Q: What does ML-r2SCAN with HSE06's shift give for amorphous Fe34Al29W25Ge12 oxide (remark: a learned potential made the glass; this method failed a lab check)?
A: The predicted Tauc optical gap is 4.2 eV.

Q: What does ML-r2SCAN with HSE06's shift give for amorphous La72Sc28 oxide (remark: a learned potential made the glass; this method failed a lab check)?
A: The predicted Tauc optical gap is 5.0 eV.

Task: estimate the ML-r2SCAN with HSE06's shift result for Si$_{0.43}$Ti$_{0.29}$Zr$_{0.28}$O$_{2}$ glass (remark: a learned potential made the glass; this method failed a lab check).
Answer: predicted Tauc optical gap 4.5 eV

Q: What does ML-r2SCAN with HSE06's shift give for Al$_{0.49}$Y$_{0.36}$Hf$_{0.15}$O$_{1.575}$ glass (remark: a learned potential made the glass; this method failed a lab check)?
A: The predicted Tauc optical gap is 5.8 eV.